Estimated by a model fitted to DFT

| formula | theory | remark | work of separation per unit area [J m⁻²] |
|---|---|---|---|
| SrIn2P2(10-10) on top of InGaP2(100) [zincblende (110)] | estimated r2SCAN+rVV10 | - | 0.83 |
| InTaO4(010) on top of TiCoSb(110) | estimated r2SCAN+rVV10 | - | 1.56 |
| MoGe2(001) on top of LiI(100) | estimated r2SCAN+rVV10 | this method failed a lab check: work of separation | 0.52 |
| Pm-3n V3Sb(100) on P-3m1 La2O3(0001) | estimated r2SCAN+rVV10 | this method failed a lab check: work of separation | 1.68 |
| Co2MnSi(110) on top of MnPt(110) | estimated r2SCAN+rVV10 | - | 3.82 |
| P63/mmc NiSb(0001) on R-3m YOF(0001) | estimated r2SCAN+rVV10 | this method failed a lab check: work of separation | 1.14 |
| TiO(201) on top of Ba2ZrO4(001) | estimated r2SCAN+rVV10 | this method failed a lab check: work of separation | 1.74 |
| Ba2ZrO4(001) on top of orthorhombic SrZrO3(010) | estimated r2SCAN+rVV10 | - | 2.58 |